Rough figures, taken from calculations and perturbed at random

Within approximate r2SCAN, Re on Pt moving with a neighbouring V_Pt in Pt [Fm-3m] (fcc) is found to have a migration barrier (in all three dimensions) of 2.69 eV. Nb on Ti's site next to Sc on Ti's site in tetragonal SrTiO3 was studied in approximate HSE06 (remark: sensitive to the host's soft mode; the perfect host can distort, which the reference lacks), where its binding energy with the Fermi level at the host's own trapped hole's level equals -0.34 eV. N on O's site next to Sr on Zr's site in monoclinic ZrO2 was studied in approximate HSE06 (remark: N_O–Sr_Zr(0) has rearranged away from the named sites; the host may rearrange around N_O–Sr_Zr(0)), where its energy gain upon N_O(+2) + Sr_Zr(-2) → N_O–Sr_Zr(0) equals 1.36 eV. The N_O-H_i pair in α-Al2O3 was studied in approximate HSE06 (remark: N_O–H_i(+4) may not be converged; the host may rearrange around N_O–H_i(+4); N_O(+4) may not be converged), where its Fermi-level-dependent binding energy at the valence band's top equals -1.18 eV. The La-on-Hf substitution as a nearest neighbour of one Sc atom in place of a host Hf atom in monoclinic HfO2 was studied in approximate HSE06 (remark: the host may rearrange around La_Hf–Sc_Hf(+1); a lower state of La_Hf–Sc_Hf(+1) may be missing; the host may rearrange around La_Hf–Sc_Hf(0)), where its ε(+1/0) above the valence band maximum equals 0.38 eV. Vacancy-assisted Sc on Zn sites (with V_Zn) with charge -1 in zinc-blende ZnSe was studied in approximate r2SCAN, where its migration barrier (in all three dimensions) equals 1.74 eV. Within approximate HSE06, C replacing a S atom next to a S vacancy in 2H-MoS2 [P63/mmc] is found to have a transition level below conduction band (-1/-2) of -0.17 eV. The Be_Ga-Si_Ga pair in zinc-blende GaAs [F-43m] was studied in approximate HSE06, where its binding energy for all-neutral constituents equals 1.72 eV.